# A fitted model's guesses for real and hypothetical materials (not simulated directly)

[ML-r2SCAN meta-GGA] Ba2MgSn7IrPt4 (P-4m2): ρλ along the most favorable axis = 15.7 ×10⁻¹⁶ Ω m²
[ML-r2SCAN meta-GGA] Y2Ag2In3 (C2/m): ρλ along the most favorable axis = 17.1 ×10⁻¹⁶ Ω m²
[ML-r2SCAN meta-GGA] BaGa2Ho2 (P4/nmm): ρλ along the most favorable axis = 24.1 ×10⁻¹⁶ Ω m²
[ML-r2SCAN meta-GGA] Ir5LaTa4 (P4/mmm): ρλ along the most favorable axis = 7.6 ×10⁻¹⁶ Ω m²
[ML-r2SCAN meta-GGA] Ge2MgNi (Pnma): ρλ along the most favorable axis = 14.1 ×10⁻¹⁶ Ω m²
[ML-r2SCAN meta-GGA] Zr8Zn10CoAu3 (Cmc21): ρλ along the most favorable axis = 17.0 ×10⁻¹⁶ Ω m²
[ML-r2SCAN meta-GGA] B2Ca2Cu4PdRh3 (P6/mmm): ρλ along the most favorable axis = 14.7 ×10⁻¹⁶ Ω m²
[ML-r2SCAN meta-GGA] Co12Ge3Sb (P4/mmm): ρλ along the most favorable axis = 10.7 ×10⁻¹⁶ Ω m²
[ML-r2SCAN meta-GGA] Ba2Sr6La (C2/m): ρλ along the most favorable axis = 45.7 ×10⁻¹⁶ Ω m²
[ML-r2SCAN meta-GGA] CaMg2Si (P4/nmm): ρλ along the most favorable axis = 24.3 ×10⁻¹⁶ Ω m²
[ML-r2SCAN meta-GGA] Ba3Cu (Pmmn): ρλ along the most favorable axis = 32.8 ×10⁻¹⁶ Ω m²
[ML-r2SCAN meta-GGA] C2Fe3Te (P6_3/mmc): ρλ along the most favorable axis = 15.5 ×10⁻¹⁶ Ω m²
[ML-r²SCAN+rVV10] IrLaSi (P4/nmm): ρλ along the most favorable axis = 28.4 ×10⁻¹⁶ Ω m²
[ML-r2SCAN meta-GGA] AsAu2Y2 (C2/m): ρλ along the most favorable axis = 17.6 ×10⁻¹⁶ Ω m²
[ML-r2SCAN meta-GGA] Au12NiSn3 (P4/mmm): ρλ along the most favorable axis = 11.3 ×10⁻¹⁶ Ω m²
[ML-r2SCAN meta-GGA] BiS2Zr (R3m): ρλ along the most favorable axis = 13.1 ×10⁻¹⁶ Ω m²
[ML-r2SCAN meta-GGA] Au13Ba2BiMn2Tc (Pmmm): ρλ along the most favorable axis = 19.5 ×10⁻¹⁶ Ω m²
[ML-r2SCAN meta-GGA] Co6Cu3Fe3MnPt11 (P321): ρλ along the most favorable axis = 11.7 ×10⁻¹⁶ Ω m²
[ML-r2SCAN meta-GGA] CaGa4Mg (P-6m2): ρλ along the most favorable axis = 30.7 ×10⁻¹⁶ Ω m²
[ML-r2SCAN meta-GGA] Au7Mn7Ni14P15Zr3 (R-3m): ρλ along the most favorable axis = 25.6 ×10⁻¹⁶ Ω m²
[ML-r2SCAN meta-GGA] NaPd3Tl5 (P6/mmm): ρλ along the most favorable axis = 15.7 ×10⁻¹⁶ Ω m²
[ML-r2SCAN meta-GGA] DyB4Rh5 (I4/m): ρλ along the most favorable axis = 11.4 ×10⁻¹⁶ Ω m²
[ML-r2SCAN meta-GGA] As9Cs14HgLi14 (R-3m): ρλ along the most favorable axis = 111 ×10⁻¹⁶ Ω m²
[ML-r2SCAN meta-GGA] Ba4GaSi3 (Pmm2): ρλ along the most favorable axis = 32.8 ×10⁻¹⁶ Ω m²